compound, space group, system, method, remark, "defect formation energy (DFE) with EF at the center of the band gap, under defect-favoring growth conditions [eV]"
Ga4GeO8, "C2/m, #12", H_i, "an ML model of the study of a defect (r2SCAN, against HSE06's band edges)", further charges may be stable, -0.11